Approximate values from a learned model for real and hypothetical materials (not first-principles results)

When the (201) surface of Zn9SiAs2Pd10 (Pmm2) is calculated with ML-DFT (r2SCAN), the adsorption energy of O by r2SCAN is -0.4 eV. When Hf/O site exchange in HfO5 (Cmcm, No. 63) (charge: 0) is calculated with ML-r²SCAN+rVV10, the energy to exchange two nearby atoms is 5.9 eV. We ran ML-DFT (r2SCAN) on Pb2B2O5 (P1, No. 1) and found that its mean lattice thermal conductivity with one isotope of each element at 300 K by the Boltzmann equation in r2SCAN is 1.3 W/(m K). When the (110) surface of La3Cu2 (I4/mmm) is calculated with ML-RPBE, the adsorption energy of CO by RPBE is -1.8 eV. When Fe8OsBe6Ta9 (Cmmm, No. 65) is calculated with ML-DFT (r2SCAN), the shear modulus is 106 GPa. When Ga2FeSb3 (C2, No. 5) is calculated with ML-HSEsol (remark: without LO-TO splitting), the highest zone-center phonon is 253 cm⁻¹. We ran ML-r²SCAN+rVV10 with HSE06 band edges on Fe(110) on AlN(11−20) (wurtzite structure) and found that its electron barrier is 2.8 eV. We ran ML-r²SCAN+rVV10 on cubic TiCoSb(100)/orthorhombic Sr3Sn2O7(100) (remark: this method failed a lab check) and found that its work of separation is 1.2 J/m². We ran ML-hybrid DFT (HSE06) on a (10-10)-oriented surface of YHTe (P-6m2, No. 187) (from the bulk band edges) and found that its ionization energy is 5.1 eV. When the In0.6875Al0.125Ga0.1875As0.5Sb0.5/In0.75Al0.25As0.75P0.25 heterojunction grown on AlAs0.375Sb0.625(001) is calculated with ML-HSE06 with spin–orbit coupling (remark: this method failed a lab check), the hole barrier from the first layer into the second is 0.7 eV. We ran ML-r²SCAN+rVV10 on FrSCl2F (Pnma, No. 62) and found that its electron effective mass is 2.4 electron masses. We ran ML-hybrid DFT (HSE06) on LiWO4 (P2/c, No. 13) and found that its predicted band gap is 3.8 eV.